Surrogate-model predictions

surrogate r2SCAN predicts that silicon-vacancy-assisted migration of silicon-site magnesium in SiC (silicon carbide) [P6_3mc, #186] (4H, 2+ charge state) has a migration barrier of 4.78 eV.